Estimates, from a fitted model

Columns: ML-estimated formation enthalpy [eV/atom]; ML-estimated compression modulus [GPa]; ML-estimated thermal conductivity [W/(m K)]
CrH2O4 | -1.32 21.0 2.71
BaIn4 | -0.40 38.7 21.3
Ga3Yb | -0.47 70 29.9
Cl2H4O2Zn | -1.19 18.9 1.49
ErRhS3 (space group Pnma, #62) | -1.41 109 3.03
dysprosium indate | -2.92 165 9.1
AgPC | 0.57 39.5 4.38
Cl6Cs2LuRb | -2.49 18.5 0.75
Ba3PCl3 | -2.32 29.0 1.20
MnRu2 | -0.03 223 27.0
Ga2Ge4S13Te12V12 | -0.73 64 1.34
O3ReSr | -2.37 176 5.5
Bi4O7Sn | -1.35 73 1.24
AsCr4 | -0.15 127 6.3
AlCl4Rb | -2.09 11.0 0.77
Br11La3Li2 | -2.23 28.1 0.79
Sr4FeH10 | -0.55 44.8 2.18
PdZn3 | -0.40 114 90
N3Sb | 0.72 26.7 5.7
Rb0.9Cs0.1YbS2 | -1.99 47.5 1.86
La2Lu3N3O30Sb6 | -2.04 91 2.12
Br4GeMg | -1.16 17.7 0.74
K2Se5 | -0.63 16.7 0.90
Er2Au17 | -0.32 142 46.9
BiCuTe2 | -0.20 40.0 1.03
YbH3 | -0.51 56 5.2
CdLu4O10P2S2 | -2.99 118 1.90
Au3Sb | 0.00 108 23.7
MgS5Ti2 | -1.50 68 1.81
LaO2Zr | -3.11 138 5.2
Co2LaO4 | -2.18 139 3.51
platinum difluoride | -1.22 106 9.1